Machine-learning estimates, not calculations

- I4/mcm Mo5Ge3(101) on I4/mmm MoSi2(101): surrogate r²SCAN+rVV10 ideal work of separation 3.16 J/m2
- CsAu(100)/CoCr2O4(100): surrogate r²SCAN+rVV10 ideal work of separation 1.78 J/m2
- HfSi2(101)–Ni(001) interface: surrogate r²SCAN+rVV10 (remark: this method has passed no lab check, and failed one on pairs that react) ideal work of separation 4.45 J/m2
- Fm-3m Li2Se(111) on I41/a CaMoO4(001): surrogate r²SCAN+rVV10 ideal work of separation 0.61 J/m2
- Pm-3m MgAg(100) on P21/c HfO2(11-1): surrogate r²SCAN+rVV10 (remark: this method failed a lab check: work of separation) ideal work of separation 1.25 J/m2
- PtIn2(111)/Th2N2Te(101): surrogate r²SCAN+rVV10 (remark: this method failed a lab check: work of separation) ideal work of separation 0.98 J/m2
- LaRh2(110)/SrTa2O6(100): surrogate r²SCAN+rVV10 (remark: this method failed a lab check: work of separation) ideal work of separation 1.83 J/m2
- LaCd(110)/CaF2(110): surrogate r²SCAN+rVV10 (remark: this method failed a lab check: work of separation) ideal work of separation 1.37 J/m2
- Fd-3m Si(111) on I4/mmm Sr2TiO4(001): surrogate r²SCAN+rVV10 ideal work of separation 1.52 J/m2
- Nb(110) on MgB-ended MgB2(10−14) (aluminium diboride structure): surrogate r²SCAN+rVV10 (remark: this method has passed no lab check, and failed one on pairs that react) ideal work of separation 3.2 J/m2
- Cu(111)/GaSb(110): surrogate r²SCAN+rVV10 (remark: this method failed a lab check: work of separation) ideal work of separation 1.64 J/m2
- ScF3(100)/MgGeAs2(100): surrogate r²SCAN+rVV10 ideal work of separation 1.23 J/m2
- C2/m NbAs2(10-1) on Fm-3m YN(100): surrogate r²SCAN+rVV10 (remark: this method failed a lab check: work of separation) ideal work of separation 0.99 J/m2
- Ni2Si(001)/Yb(100): surrogate r²SCAN+rVV10 ideal work of separation 3.05 J/m2
- Zr5Si3(10-10)/Cu3NbSe4(110): surrogate r²SCAN+rVV10 (remark: this method failed a lab check: work of separation) ideal work of separation 2.26 J/m2
- TiC(100)/Sr3Ti2O7(001): surrogate r²SCAN+rVV10 (remark: this method failed a lab check: work of separation) ideal work of separation 0.78 J/m2
- Sn(100)/NbAs(101): surrogate r²SCAN+rVV10 ideal work of separation 1.79 J/m2
- Li(110)/Mo3Ge(110): surrogate r²SCAN+rVV10 ideal work of separation 2.51 J/m2
- ZnSe(110)/CaZn2P2(0001): surrogate r²SCAN+rVV10 ideal work of separation 0.39 J/m2
- DyH2(111)/CoSn2(101): surrogate r²SCAN+rVV10 ideal work of separation 1.54 J/m2
- Fm-3m Ag(100) on I4/mmm Rb2HgO2(101): surrogate r²SCAN+rVV10 (remark: this method failed a lab check: work of separation) ideal work of separation 0.5 J/m2
- La(111) on ZrO2(100) (polar orthorhombic hafnia structure): surrogate r²SCAN+rVV10 (remark: this method failed a lab check: a work of adhesion's change between two substrates) ideal work of separation 1.8 J/m2
- YB12(110)/BeSe(110): surrogate r²SCAN+rVV10 (remark: this method failed a lab check: work of separation) ideal work of separation 1.65 J/m2
- TiGe2(010)/SrMg2As2(10-11): surrogate r²SCAN+rVV10 (remark: this method failed a lab check: work of separation) ideal work of separation 0.84 J/m2
- VC(001)–CuAu(101) interface: surrogate r²SCAN+rVV10 (remark: this method has passed no lab check, and failed one on pairs that react) ideal work of separation 1.95 J/m2
- P4/mmm NbRu(101) on Pnma BaCeO3(001): surrogate r²SCAN+rVV10 (remark: this method failed a lab check: work of separation) ideal work of separation 2.27 J/m2
- NbGe2(10-11)/Cu(110): surrogate r²SCAN+rVV10 ideal work of separation 2.91 J/m2
- SrRuO3(100)/Nb2AlC(0001): surrogate r²SCAN+rVV10 ideal work of separation 3.77 J/m2
- KBr(110)/SrTiO3(110): surrogate r²SCAN+rVV10 ideal work of separation 0.62 J/m2
- HfH2(101)/CoPt(100): surrogate r²SCAN+rVV10 ideal work of separation 3.75 J/m2
- LuIr2(111)/hexagonal GaN(10-10): surrogate r²SCAN+rVV10 (remark: this method failed a lab check: work of separation) ideal work of separation 2.78 J/m2
- YH2(111)/Nb2O5(001): surrogate r²SCAN+rVV10 (remark: this method failed a lab check: work of separation) ideal work of separation 1.66 J/m2